Surrogate-model predictions

* SiC (P63mc), Mo migration by the vacancy mechanism, 4H, on C's site, paired with a vacancy of C, charge -2: ML-estimated r²SCAN migration barrier 4.17 eV